Estimates for ideal, clean interfaces

## Pm-3m K3AuO(110) on Pnnm In4Te3(010)
ML-estimated r2SCAN+rVV10 results
work of separation: 0.67 J/m²

## Pnnm Pd2B(010) on I41/a HfGeO4(001)
ML-estimated r2SCAN+rVV10 results
remark: this method failed a lab check: work of separation
work of separation: 0.91 J/m²

## P4/mmm MnIr(101) on R-3m Y2C(0001)
ML-estimated r2SCAN+rVV10 results
work of separation: 3.13 J/m²

## R-3m LiRhO2(10-14) on Fddd BaAu2P4(111)
ML-estimated r2SCAN+rVV10 results
work of separation: 1.36 J/m²

## NbGa3(101)/CuAu3(111) interface
ML-estimated r2SCAN+rVV10 results
work of separation: 2.67 J/m²

## BaPd(010)/HfN(100) interface
ML-estimated r2SCAN+rVV10 results
work of separation: 0.79 J/m²

## ZrNi3(0001)/CoSn2(100) interface
ML-estimated r2SCAN+rVV10 results
work of separation: 2.62 J/m²

## ZrC(100)/ZnF2(101) interface
ML-estimated r2SCAN+rVV10 results
remark: this method failed a lab check: work of separation
work of separation: 1.21 J/m²